Values estimated by a neural network for known or invented materials (not calculations):

Formula; Space group; System; Theory; Remark; Result
CdTl2Te2; P21/c; Rh replacing Tl (Rh(Tl)), at the chemical potential limit most favorable to the defect; ML-r2SCAN+rVV10 with HSE06 band edges; further charges may be stable; defect formation energy with EF halfway between the VBM and CBM 1.6 eV
HfS2 (hafnium disulfide); Fd-3m; C interstitial (C(i)), at the chemical potential limit most favorable to the defect; ML-r2SCAN with HSE06 band edges; further charges may be stable; defect formation energy with EF halfway between the VBM and CBM 2.2 eV
MgTiO3 (magnesium titanate); R-3; H interstitial (H(i)); an ML model of the study of a defect (r2SCAN, against HSE06's band edges, with one trapped carrier's self-interaction removed); further charges may be stable; defect formation energy at mid-gap under the most favorable growth conditions 0.4 eV
TiCu2Se3; C2/m; Mg replacing Cu (Mg(Cu)), at the chemical potential limit most favorable to the defect; ML-r2SCAN with HSE06 band edges; further charges may be stable; defect formation energy with EF halfway between the VBM and CBM 0.9 eV
VSrCsSe4; P21/m; Sr monovacancy (v(Sr)), at the chemical potential limit most favorable to the defect; ML-r2SCAN+rVV10 with HSE06 band edges; further charges may be stable; defect formation energy with EF halfway between the VBM and CBM 1.1 eV
NaLi3Sb4S8; Aem2; S on Li's site, in the growth that favours it most; ML-r2SCAN with HSE06 band edges; further charges may be stable; defect formation energy with EF halfway between the VBM and CBM 1.0 eV
ordered Sb2Te1.5S1.5; Pmc21; antisite S on the Te sublattice (S(Te)), at the chemical potential limit most favorable to the defect; ML-r2SCAN+rVV10 with HSE06 band edges; further charges may be stable; defect formation energy with EF halfway between the VBM and CBM 0.0 eV
CaMg4Te5; I4/mmm; interstitial Te; an ML model of the study of a defect (r2SCAN, against HSE06's band edges); further charges may be stable; defect formation energy at mid-gap under the most favorable growth conditions 2.2 eV
stannite-type CdCu2GeTe4; -; N replacing Te (N(Te)), at the chemical potential limit most favorable to the defect; ML-r2SCAN+rVV10 with HSE06 band edges; further charges may be stable; defect formation energy with EF halfway between the VBM and CBM 2.8 eV
GaSr2SbN4; Pmn21; H interstitial (H(i)), at the chemical potential limit most favorable to the defect; ML-r2SCAN with HSE06 band edges; further charges may be stable; defect formation energy with EF halfway between the VBM and CBM 0.1 eV
Zn4Ga5Te2SeS6; I4; Bi on S's site, in the growth that favours it most; ML-r2SCAN with HSE06 band edges; further charges may be stable; defect formation energy with EF halfway between the VBM and CBM 1.1 eV
ZnCdMg2S4; I-42m; Be replacing Mg (Be(Mg)), at the chemical potential limit most favorable to the defect; ML-r2SCAN with HSE06 band edges; further charges may be stable; defect formation energy with EF halfway between the VBM and CBM 0.3 eV